A fitted model's guesses for materials that may not exist:

Compound  Space group  Case  Theory  Remark  Result
SiO₂ with a W₃Sc metal gate  -  -  ML-DFT-r2SCAN  a learned potential made the glass  work of separation with slabs frozen at the interface geometry 2.86 J/m2
monoclinic C₁₂H₈Ag₂N₄(100) surface  C2/c  -  ML-r2SCAN+rVV10  -  surface energy 0.26 J/m2
Sr4Fe6Ni33Ir3  Cc  -  ML-DFT-r2SCAN  -  bulk modulus K 152 GPa
glassy Nb₀.₃₉Ti₀.₃₂Ta₀.₂₂Zr₀.₀₇Ox  -  -  ML-DFT-r2SCAN  a learned potential made the glass  zero-frequency dielectric constant 24.3
Tl2SiGeSb2S10  P-1  (010) surface  ML-r2SCAN+rVV10  -  surface energy 0.21 J/m2
glassy Lu–Te–Se–S (18 at.% Lu, 34 at.% Te, 23 at.% Se and 25 at.% S)  -  -  ML-r2SCAN+rVV10  a learned potential made the glass  energy of formation -0.59 eV per atom
tetragonal IrNaS₂(110) surface  I4/mcm  -  ML-r2SCAN+rVV10  -  IP 2.82 eV
La(111) on BaO-ended BaZrO3(001) (cubic perovskite structure)  -  -  ML-r2SCAN+rVV10 with HSE06 band edges  -  n-type Schottky barrier 0.40 eV
Ta2B on Ga2AsSb(001)  -  -  ML-r2SCAN with HSE06 band edges  this method failed a lab check  n-type Schottky barrier 0.12 eV
ReO₃ on an InAlAs₂ (001) substrate  -  -  ML-DFT-r2SCAN  -  specific interfacial energy -2.32 J/m2
AgMg(110) on NaTaO3(010) (orthorhombic perovskite structure)  -  -  ML-r2SCAN+rVV10 with HSE06 band edges  -  n-type Schottky barrier 0.15 eV
Sr₂SnS₄ (100) grown on InGaP₂ (112) [zincblende (110)]  -  -  ML-r2SCAN+rVV10 with HSE06 band edges  -  E_v(Sr₂SnS₄) - E_v(InGaP₂) -1.58 eV